Estimated by a model fitted to DFT

When W(110) (Pm-3n)/orthorhombic BaMgF4(010) is calculated with estimated r2SCAN+rVV10 (remark: this method failed a lab check: work of separation), the W_sep is 0.91 J/m^2. When Pm-3n Cr3Si(100) on P6/mmm SrAg5(10-10) is calculated with estimated r2SCAN+rVV10, the W_sep is 2.25 J/m^2. When cubic Fe(110)/tetragonal HfO2(100) is calculated with estimated r2SCAN+rVV10 (remark: this method failed a lab check: work of separation), the W_sep is 1.57 J/m^2. We ran estimated r2SCAN+rVV10 on hexagonal Ti(0001)/monoclinic LiTa3O8(110) (remark: this method failed a lab check: work of separation) and found that its W_sep is 2.8 J/m^2. When P63/mmc Ru(0001) on Cmcm ZrSi2(021) is calculated with estimated r2SCAN+rVV10, the W_sep is 4.19 J/m^2. When hexagonal Hf5Al3N(10-10)/cubic Na2S(110) is calculated with estimated r2SCAN+rVV10 (remark: this method failed a lab check: work of separation), the W_sep is 1.03 J/m^2. When Fm-3m Au(111) on P42/mnm RuO2(100) is calculated with estimated r2SCAN+rVV10, the W_sep is 1.03 J/m^2. When hexagonal MoP(10-10)/hexagonal WN(10-10) is calculated with estimated r2SCAN+rVV10, the W_sep is 1 J/m^2. When tetragonal Nb4N5(001)/tetragonal FeNi(001) is calculated with estimated r2SCAN+rVV10, the W_sep is 3.2 J/m^2. We ran estimated r2SCAN+rVV10 on orthorhombic PbCl2(101)/monoclinic As2Se3(010) and found that its W_sep is 0.36 J/m^2. When cubic CuI(110)/cubic LiAlSi(110) is calculated with estimated r2SCAN+rVV10, the W_sep is 1.14 J/m^2. When tetragonal TiAl3(101)/tetragonal ZnF2(101) is calculated with estimated r2SCAN+rVV10 (remark: this method failed a lab check: work of separation), the W_sep is 1.92 J/m^2. We ran estimated r2SCAN+rVV10 on hexagonal Ti3AlC2(0001)/orthorhombic HfTe5(010) and found that its W_sep is 2.24 J/m^2. When cubic Ni(110)/orthorhombic LaAsTe(101) is calculated with estimated r2SCAN+rVV10 (remark: this method failed a lab check: work of separation), the W_sep is 2 J/m^2. We ran estimated r2SCAN+rVV10 on the B-type pentoxide-type Nb2O5(100)–Ga(010) interface (remark: this method failed a lab check: a work of adhesion's change between two substrates) and found that its W_sep is 0.74 J/m^2. We ran estimated r2SCAN+rVV10 on cubic Ta(111)/monoclinic GaTe(20-1) (remark: this method failed a lab check: work of separation) and found that its W_sep is 1.73 J/m^2. When cubic HgPo(100)/hexagonal PtSn(10-10) is calculated with estimated r2SCAN+rVV10, the W_sep is 1.3 J/m^2. When Pm-3m Ti3AlC(100) on I4/mcm W2B(211) is calculated with estimated r2SCAN+rVV10, the W_sep is 4.78 J/m^2. When hexagonal Ti3Se4(10-10)/cubic TmAu(110) is calculated with estimated r2SCAN+rVV10, the W_sep is 1.94 J/m^2. We ran estimated r2SCAN+rVV10 on tetragonal TiGa3(001)/rhombohedral RbPrSe2(0001) (remark: this method failed a lab check: work of separation) and found that its W_sep is 0.37 J/m^2. When monoclinic PbTi3O7(001)/cubic Cs2TeCl6(111) is calculated with estimated r2SCAN+rVV10, the W_sep is 0.46 J/m^2. When orthorhombic CuTe(001)/tetragonal CuAu(001) is calculated with estimated r2SCAN+rVV10, the W_sep is 1.45 J/m^2. When tetragonal Hf3Ge2(100)/cubic ScS(100) is calculated with estimated r2SCAN+rVV10, the W_sep is 2.07 J/m^2. We ran estimated r2SCAN+rVV10 on Pnma YCuS2(001) on Cccm SrGa2Te4(110) and found that its W_sep is 0.46 J/m^2. When monoclinic Hf2Te(100)/hexagonal Nb5N6(10-10) is calculated with estimated r2SCAN+rVV10, the W_sep is 2.46 J/m^2. When tetragonal MgF2(100)/cubic HfPdSn(110) is calculated with estimated r2SCAN+rVV10, the W_sep is 0.81 J/m^2. When tetragonal Gd2BiO2(001)/rhombohedral NaHoS2(10-14) is calculated with estimated r2SCAN+rVV10 (remark: this method failed a lab check: work of separation), the W_sep is 1.62 J/m^2. When I4/mcm Zr2Ni(101) on Fm-3m CdF2(111) is calculated with estimated r2SCAN+rVV10 (remark: this method failed a lab check: work of separation), the W_sep is 2.54 J/m^2. We ran estimated r2SCAN+rVV10 on Fd-3m HfW2(110) on R-3m Ti5Al2C3(0001) and found that its W_sep is 4.53 J/m^2. When cubic V(110)/orthorhombic Bi2GeO5(100) is calculated with estimated r2SCAN+rVV10 (remark: this method failed a lab check: work of separation), the W_sep is 4.59 J/m^2. When C2 Ni5Ge3(100) on Fm-3m SnTe(100) is calculated with estimated r2SCAN+rVV10 (remark: this method failed a lab check: work of separation), the W_sep is 1.87 J/m^2. We ran estimated r2SCAN+rVV10 on tetragonal GeO2(101)/monoclinic ZnV2O6(001) and found that its W_sep is 1.43 J/m^2.